Learned estimates of DFT results for real and hypothetical materials (not first-principles results).

## (001) monoclinic Cu8Fe2O7 surface (C2)
ML-r2SCAN+U results
ionization potential: 5.3 eV

## tetragonal TaAs (101) deposited on rhombohedral GeTe (11-20)
ML-r2SCAN+rVV10 with HSE06 band edges results
remark: this method failed a lab check
electron barrier: 0.6 eV

## (110) tetragonal Ta5Al4 surface (I4/mmm)
ML-r2SCAN results
adsorption energy of H by r2SCAN: -1.0 eV

## monoclinic PdAlGa2Ir2Te3 (P2_1/c)
ML-G0W0 with spin-orbit coupling results
estimated band gap: 0.7 eV

## monoclinic cesium molybdate (Cs2MoO4) (C2/m)
ML-HSE06 results
static permittivity: 7

## rhombohedral BeFeGeO4 (R3)
ML-r2SCAN+U results
shear modulus: 51 GPa

## cubic MnCoZnGa (F-43m)
ML-r2SCAN results
estimated band gap: 0.0 eV

## (100) monoclinic Ba2LaTaO6 surface (C2/m)
ML-r2SCAN results
ionization potential: 4.6 eV

## P4/mmm FePt(001) on Fm-3m PbS(100)
ML-r2SCAN+rVV10 with HSE06 band edges results
remark: this method failed a lab check
electron barrier: 0.0 eV

## monoclinic Hg2ZrSe3 (C2/m)
ML-r2SCAN results
electronic permittivity: 10

## Bi (0001) in contact with CaO (110)
ML-r2SCAN+rVV10 with HSE06 band edges results
electron barrier: 2.3 eV

## tetragonal Mn2AuSn (I4/mmm)
ML-r2SCAN results
estimated band gap: 0.0 eV

## a-Lu2O3 on a ML WS2 substrate
ML-r2SCAN with hybrid band edges results
remark: a learned potential made the glass; this method failed a lab check
electron barrier: 2.8 eV

## monoclinic Ba3Sr3Co4W2O18 (Cc)
ML-HSE06 results
electronic permittivity: 5.1

## LaC2 on AlGaSb2(001)
ML-r2SCAN with HSE06 band edges results
remark: this method failed a lab check
electron barrier: 0.2 eV

## Fd-3m La2Zr2O7(110) on C2/m Ga2O3(100)
ML-r2SCAN+rVV10 with HSE06 band edges results
valence offset (film less substrate): 0.5 eV

## Nb (110) in contact with corundum-structured Ga2O3 (11−20)
ML-r2SCAN+rVV10 with HSE06 band edges results
electron barrier: 0.3 eV

## Co3Bi gate on a-Al2O3
ML-r2SCAN results
remark: a learned potential made the glass; this method failed a lab check
effective work function: 4.3 eV

## Cs4KPu3O12 (Immm), O vacancy, in the growth that favours it most
ML-r2SCAN with HSE06 band edges results
remark: further charges may be stable
formation energy with Fermi level in mid gap: 0.1 eV

## Na (110) in contact with rutile-structured TiO2 (100)
ML-r2SCAN+rVV10 results
remark: this method failed a lab check
work of separation: 1.1 J/m²

## orthorhombic NiB (010) deposited on rhombohedral CuAlO2 (01-12)
ML-r2SCAN+rVV10 with HSE06 band edges results
remark: this method failed a lab check
electron barrier: 1.9 eV

## ZnO (10-10)/ScNiSi interface
ML-r2SCAN results
interface energy: -1.6 J/m²

## hexagonal CaAgP (P6_3/mmc), cadmium on the silver site, at the chemical potential limit most favorable to the defect
ML-r2SCAN with HSE06 band edges results
remark: further charges may be stable
formation energy with Fermi level in mid gap: 0.9 eV

## a-Hf0.7Nb0.3O1.84N0.2 on a 4H-SiC substrate
ML-r2SCAN with hybrid band edges results
remark: a learned potential made the glass; this method failed a lab check
electron barrier: -0.1 eV

## (110) monoclinic Li11Nb4O16 surface (Cm), from the bulk band edges
ML-r2SCAN results
ionization potential: 6.3 eV

## trigonal Sn4Xe3Br7Cl7 (P3m1)
ML-HSE06 results
estimated band gap: 2.2 eV

## tetragonal SmMg4MnBe3Zn8 (P4mm)
ML-r2SCAN results
energy of formation: -0.1 eV per atom

## orthorhombic HgMg2Te3 (Cmc2_1), temperature: 300
ML-r2SCAN+rVV10 results
mean lattice thermal conductivity with one isotope of each element at 300 K by the Boltzmann equation in r2SCAN: 1.2 W/(m K)

## trigonal UCr6P4 (P-3m1)
ML-r2SCAN+rVV10 results
plasma frequency: 1.5 eV

## melt-quenched amorphous Hf27.2Mg17.4O22.7N32.7
ML-r2SCAN results
remark: a learned potential made the glass
static dielectric constant: 20

## orthorhombic Gd3GaO6 (110)/rhombohedral Sb2Te3 (0001)
ML-r2SCAN+rVV10 with HSE06 band edges results
remark: 4f levels left out
valence offset (film less substrate): -1.6 eV

## CdSi3 on amorphous HfO2
ML-r2SCAN results
remark: a learned potential made the glass
unrelaxed work of separation: 1.6 J/m²